Machine-learning estimates, not calculations

{"compound": "Pm-3m Ni3Si(111) on Pm-3m ScF3(100)", "method": "ML-r²SCAN+rVV10", "remark": "this method failed a lab check: work of separation", "interfacial work of separation [J/m2]": 0.43}
{"compound": "Pn-3m Ag2O(100) on Pnnm PtO2(100)", "method": "ML-r²SCAN+rVV10", "interfacial work of separation [J/m2]": 2.3}
{"compound": "kagome CoSn (101̄0) covered by hexagonal SrPd₅ (101̄0)", "method": "ML-r²SCAN+rVV10", "interfacial work of separation [J/m2]": 3.58}
{"compound": "trigonal InSiTe₃ (0001) covered by hexagonal Ru (0001)", "method": "ML-r²SCAN+rVV10", "remark": "this method failed a lab check: work of separation", "interfacial work of separation [J/m2]": 1.83}
{"compound": "cubic CsF (110) covered by hexagonal InN (112̄0)", "method": "ML-r²SCAN+rVV10", "interfacial work of separation [J/m2]": 0.68}
{"compound": "fcc Cu (110) covered by orthorhombic Zr₂Se (100)", "method": "ML-r²SCAN+rVV10", "interfacial work of separation [J/m2]": 2.03}
{"compound": "rocksaline MgMoN₂ (0001) covered by TaN (101̄0) [P6̄2m]", "method": "ML-r²SCAN+rVV10", "remark": "this method failed a lab check: work of separation", "interfacial work of separation [J/m2]": 3.99}
{"compound": "cubic Y₂O₃ (110) covered by B2 ErMg (110)", "method": "ML-r²SCAN+rVV10", "remark": "this method failed a lab check: work of separation", "interfacial work of separation [J/m2]": 1.89}
{"compound": "rhombohedral RbSmSe₂ (101̄4) covered by hexagonal WC (101̄0)", "method": "ML-r²SCAN+rVV10", "remark": "this method failed a lab check: work of separation", "interfacial work of separation [J/m2]": 0.9}
{"compound": "Pm-3m TiRu(100) on Fm-3m Tl2PtCl6(100)", "method": "ML-r²SCAN+rVV10", "remark": "this method failed a lab check: work of separation", "interfacial work of separation [J/m2]": 2.65}
{"compound": "orthorhombic ZnSb (001) covered by fcc Pd (111)", "method": "ML-r²SCAN+rVV10", "remark": "this method failed a lab check: work of separation", "interfacial work of separation [J/m2]": 2.6}
{"compound": "C49 ZrSi₂ (021) covered by L10 NbIr (110)", "method": "ML-r²SCAN+rVV10", "interfacial work of separation [J/m2]": 4.23}
{"compound": "cubic SrTiO₃ (110) covered by α-W (110)", "method": "ML-r²SCAN+rVV10", "remark": "this method failed a lab check: work of separation", "interfacial work of separation [J/m2]": 2.03}
{"compound": "Ba (110) deposited on Mo-terminated SrMoO₃ (001) (cubic perovskite type)", "method": "ML-r²SCAN+rVV10", "remark": "this method has passed no lab check, and failed one on pairs that react", "interfacial work of separation [J/m2]": 1.9}
{"compound": "wurtzite-stannite Cu₂ZnSiS₄ (110) covered by tetragonal MoSi₂ (001)", "method": "ML-r²SCAN+rVV10", "remark": "this method failed a lab check: work of separation", "interfacial work of separation [J/m2]": 1.09}
{"compound": "β-NaN₃ (011̄2) covered by tetragonal FePt (100)", "method": "ML-r²SCAN+rVV10", "remark": "this method failed a lab check: work of separation", "interfacial work of separation [J/m2]": 1.5}